{"compound": "LaYSc2Au34", "space_group": "R3m", "method": "ML-r²SCAN", "formation energy [eV per atom]": -0.28}
{"compound": "Ga₂O₅P", "space_group": "C2/c, monoclinic", "method": "ML-r2SCAN+U+rVV10", "formation energy [eV per atom]": -2.23}
{"compound": "perfluoropentacene", "space_group": "P2₁/c, monoclinic", "method": "ML-r2SCAN+rVV10", "formation energy [eV per atom]": -0.64}
{"compound": "Ga₂Mn₃Ti₂", "space_group": "C2/m, monoclinic", "method": "ML-r²SCAN", "formation energy [eV per atom]": -0.26}